Estimated by a model fitted to DFT

Compound & Symmetry & Case & Functional & Result \\
\hline
θ-aluminium oxide & - & substitutional Y impurity at the Al site complexed with the C interstitial & ML-predicted hybrid DFT (HSE06) & E_b (E_F at midgap, energy cost of separating the pair) 0.37 eV \\
α-quartz SiO2 & P3221 & interstitial Cr next to interstitial O & ML-hybrid DFT (HSE06) & E_b ((Cr_i-O_i)^{2+} formed from Cr_i^{2+} + O_i^{0}, energy cost of separating the pair) 1.04 eV \\
diamond cubic Si & Fd-3m & interstitial Li next to interstitial Li & ML-predicted hybrid DFT (HSE06) & E_b (neutral defects, energy cost of separating the pair) -0.03 eV \\
baddeleyite (zirconium oxide) & - & substitutional Ba impurity at the Zr site complexed with a substitutional F impurity at the O site & surrogate hybrid DFT (HSE06) & E_b (neutral defects, energy cost of separating the pair) 4.1 eV \\
β-gallia & - & substitutional Al impurity at the Ga site complexed with a substitutional Y impurity at the Ga site & ML-predicted hybrid DFT (HSE06) & E_b ((Al_Ga-Y_Ga)^{0} formed from Al_Ga^{0} + Y_Ga^{0}, energy cost of separating the pair) 0.04 eV \\
monoclinic hafnium dioxide & - & substitutional Re impurity at the Hf site complexed with an O interstitial & estimated hybrid DFT (HSE06) & E_b ((Re_Hf-O_i)^{+} formed from Re_Hf^{+} + O_i^{0}, energy cost of separating the pair) 1.24 eV \\
gallium(III) arsenide (GaAs) & - & As vacancy complexed with the Li interstitial & ML-predicted hybrid DFT (HSE06) & E_b (neutral defects, energy cost of separating the pair) 1.51 eV \\
bixbyite indium sesquioxide & - & substitutional F impurity at the O site complexed with the K interstitial & estimated hybrid DFT (HSE06) & E_b (E_F at midgap, energy cost of separating the pair) -0.3 eV \\
carbon (C) & Fd-3m, no. 227 & substitutional P dopant complexed with the H interstitial & ML-predicted hybrid DFT (HSE06) & E_b ((P_C-H_i)^{0} formed from P_C^{+} + H_i^{-}, energy cost of separating the pair) 1.49 eV \\
wurtzite AlN & P63mc & As on N's site next to Fe on Al's site & ML-predicted hybrid DFT (HSE06) & E_b ((As_N-Fe_Al)^{0} formed from As_N^{0} + Fe_Al^{0}, energy cost of separating the pair) 0.54 eV \\
4H-SiC & P63mc & N on C's site next to Sb on C's site & surrogate hybrid DFT (HSE06) & E_b (E_F at the CBM, energy cost of separating the pair) 0.56 eV \\
boron nitride (BN) & F-43m, no. 216 & substitutional C impurity at the N site complexed with a substitutional Cl impurity at the N site & estimated hybrid DFT (HSE06) & E_b (neutral defects, energy cost of separating the pair) 4.95 eV \\
gallium(III) nitride (GaN) & - & substitutional F impurity at the N site complexed with a N vacancy & ML-estimated hybrid DFT (HSE06) & E_b ((F_N-V_N)^{0} formed from F_N^{0} + V_N^{0}, energy cost of separating the pair) 0.84 eV \\
rutile SnO2 & P42/mnm & Al on Sn's site next to B on Sn's site & surrogate hybrid DFT (HSE06) & E_b (E_F at the VBM, energy cost of separating the pair) 0.89 eV \\